Calculated results with some random noise added

| formula | space group | system | functional | remark | result |
|---|---|---|---|---|---|
| Si | Fd-3m | 0 state of diffusing Fe interstitials, diamond-cubic, unpaired electrons: 2 | approximate r2SCAN | - | migration enthalpy (in all three dimensions) 0.68 eV |
| bixbyite In2O3 | Ia-3 | Si_In-F_i pair | approximate HSE06 | the host may rearrange around Si_In–F_i(+1); Si_In–F_i can rearrange into a lower defect; F_i(+1) can rearrange into a lower defect; F_i can rearrange into a lower defect | binding energy (positive if they attract) (Fermi level at the host's own trapped hole's level) 0.83 eV |
| Y2O3 | Ia-3 | zirconium hopping via vacancies, bixbyite, on Y's site, paired with a vacancy of Y, charge -2 | approximate r2SCAN | - | migration barrier (in all three dimensions) 3.53 eV |
| Hf0.5Zr0.5O2 in hafnia's polar orthorhombic form, with Hf and Zr in alternate (001) planes | - | Sc occupying one Hf site as a nearest neighbour of the N_O substitutional defect | approximate HSE06 | - | defect-pair binding energy for N_O(+1) + Sc_Hf(-1) → N_O–Sc_Hf(0) 0.4 eV |
| ZnSe | - | Cl in interstitial configuration [-1], zinc-blende | approximate HSE06 | - | hopping barrier for long-range diffusion (in all three dimensions) 0.59 eV |
| monoclinic HfO2 | P21/c | nitrogen on the oxygen site beside a F_O substitution | approximate HSE06 | - | E(+5/+3) − E_VBM 1.31 eV |
| zinc-blende InP | - | complex of a single P atom replacing In and the Be-on-In substitution at nearest-neighbour separation | approximate HSE06 | - | association energy for Be_In(-1) + P_In(0) → Be_In–P_In(-1) -0.18 eV |
| fluorite CaF2 | - | Na on the Ca sublattice and the Na_Ca substitutional defect on neighbouring sites | approximate HSE06 | - | binding energy with the Fermi level at the conduction band's bottom -0.35 eV |
| BN | F-43m | Al_B bound to a nearest-neighbour B vacancy, q = -3, zinc-blende | approximate HSE06 | - | migration energy (in all three dimensions) 3.28 eV |
| β-Ga2O3 | C2/m | nearest-neighbor pair of a gallium atom at an interstitial site and zinc on the gallium site | approximate HSE06 | at or just beyond a band edge in HSE06 | E_C − ε(+2/0) 0.11 eV |
| C54 TiSi2 | - | Sn substituting Ti and migrating via a Ti vacancy | approximate r2SCAN | - | rate-limiting migration barrier (along [1 0 1]) 4.13 eV |
| zinc-blende SiGe | - | P on the Si sublattice in the first coordination shell of B substituting for Si, an ordered alloy | approximate HSE06 | B_Si–P_Si(0) can rearrange into a lower defect; B_Si(-1) can rearrange into a lower defect; P_Si(+1) can rearrange into a lower defect | E_B (neutral) 1.48 eV |
| CdTe | F-43m | interstitial Ta with charge +2, zinc-blende, unpaired electrons: 3 | approximate r2SCAN | The search reached its limit of time before it had tried every likely hop, so a lower path is likelier than usual; If the spin changes on the way, to 1 unpaired electrons, the barrier in r2SCAN could be as low as 0.87 eV | migration enthalpy (in all three dimensions) 1.22 eV |
| zinc-blende GaAs | F-43m | Ga on As's site next to Mg on Ga's site | approximate HSE06 | - | binding energy (positive if they attract) (Ga_As(0) + Mg_Ga(-1) → Ga_As–Mg_Ga(-1)) 0.86 eV |
| wurtzite BeO | P63mc | single Be vacancy immediately neighbouring F substituting for O | approximate HSE06 | - | binding energy of the pair in charge state +1 0.84 eV |
| bixbyite Sc2O3 | - | Hf in interstitial configuration, q = +2, unpaired electrons: 2 | approximate r2SCAN | - | long-range migration barrier (in all three dimensions) 1.81 eV |